Estimates, from a fitted model

Table. ML-estimated static dielectric constant ε_s.
CoIn2Se4 | 11.6
Pb0.91Sn0.09Te | 430
Sr5Tb3Ta3V2O22 | 27.6
Fdd2 K2CuRu2O6 | 11.8
TiNb2ZnO8 | 28.0
Ca3Sn2F14 | 4.93
NiP2O4 | 6.3
Pnma TbNiO3 | 21.3
NdLuO3 | 24.0
Be0.38Mg0.62O | 9.2
SrMn4Cu3O12 | 23.2
Sr2Nb2ZnN2O5 | 39.1
TlTiTaS6 | 40.8
Ba9Gd2Ti12O36 | 148
CuZnC2O6 | 8.3
SmH3Te3O6 | 10.8